Task: estimate the ML-r2SCAN+U result for ordered Zn0.5Cd0.5WO4 (space group P-1, triclinic).
Answer: density 7.7 g/cm³

Task: estimate the ML-r2SCAN result for CoRh2Pt (space group P4mm).
Answer: density 14 g/cm³

Q: What does ML-r2SCAN+rVV10 give for Br6K2Np (space group C2/m, monoclinic)?
A: The density is 4.1 g/cm³.

Task: estimate the ML-r2SCAN+rVV10 result for Ca2SSb2Sr2 (space group I4/mmm, tetragonal).
Answer: density 3.9 g/cm³